{"compound": "tetragonal ZrCGa₅", "space_group": "P4/mmm", "method": "ML-r2SCAN", "longitudinal speed of sound [km/s]": 5.14}